{"compound": "amorphous Hf41Al39Si20 oxynitride with 18% N", "method": "ML-r2SCAN", "remark": "a learned potential made the glass", "zero-frequency dielectric constant": 12.7}
{"compound": "BL TaIrSe4", "method": "ML-r2SCAN+rVV10", "remark": "this method failed a lab check", "reversible work of separation per unit interface area [J/m^2]": 0.340}
{"compound": "InTa(PO4)2", "space_group": "I4", "method": "ML-r2SCAN", "electron band mass [mₑ]": 2.45}
{"compound": "orthorhombic RuSb2(010)/spinel ZnCr2O4(110) interface", "method": "ML-r2SCAN+rVV10 with HSE06 band edges", "valence band offset of RuSb2 with respect to ZnCr2O4 [eV]": 1.54}